{"compound": "In0.8125Ga0.1875As0.4375P0.5625/In0.6875Al0.3125As0.625P0.375 on InP(001)", "method": "ML-HSE06 with spin–orbit coupling", "remark": "this method failed a lab check", "band offset CBM(second layer) − CBM(first layer) [eV]": 0.30}
{"compound": "In₀.₃₁₂₅Ga₀.₆₈₇₅As₀.₇₅Sb₀.₂₅/In₀.₂₅Al₀.₃₇₅Ga₀.₃₇₅As₀.₂₅Sb₀.₇₅ heterojunction, pseudomorphic on InP(001)", "method": "ML-HSE06 with spin–orbit coupling", "remark": "this method failed a lab check", "band offset CBM(second layer) − CBM(first layer) [eV]": 0.72}